Surrogate-model predictions

Formula & Method & Remark & Result \\
\hline
film of rhodium(001) on lithium metasilicate (100) & surrogate r2SCAN+rVV10 & this method failed a lab check: a work of adhesion's change between two substrates & work of separation (WoS) 0.75 J m⁻² \\
SrAg5(10-10) grown on Pt2Ge3(100) & surrogate r2SCAN+rVV10 & - & work of interfacial separation 2.03 J m⁻² \\
RbSmS2(0001) grown on tin disulfide (0001) & surrogate r2SCAN+rVV10 & - & work of interfacial separation 0.3 J m⁻² \\
film of thallium(0001) on nickel germanide (210) & surrogate r2SCAN+rVV10 & this method has passed no lab check, and failed one on pairs that react & work of separation (WoS) 1.35 J m⁻² \\
niobium diboride (0001) grown on Cu3Al(001) & surrogate r2SCAN+rVV10 & - & work of interfacial separation 4.08 J m⁻² \\
titanium diboride (10-12) grown on TiGa3(001) & surrogate r2SCAN+rVV10 & - & work of interfacial separation 3.62 J m⁻² \\
film of rhodium(001) on Nb-terminated niobium diboride (0001) & surrogate r2SCAN+rVV10 & this method has passed no lab check, and failed one on pairs that react & work of separation (WoS) 6.66 J m⁻² \\
AgYTe2(001) grown on barium telluride (100) & surrogate r2SCAN+rVV10 & - & work of interfacial separation 0.49 J m⁻² \\